Values estimated by a neural network for materials that may not exist (not calculations).

K0.5Na0.5NbO3/SrSnO3 heterojunction, (001) orientation, at the in-plane lattice constant of LaScO3 | an ML model of a dielectric-dependent hybrid + SOC (remark: this method failed a lab check) | hole barrier from K0.5Na0.5NbO3 into SrSnO3: 0.79 eV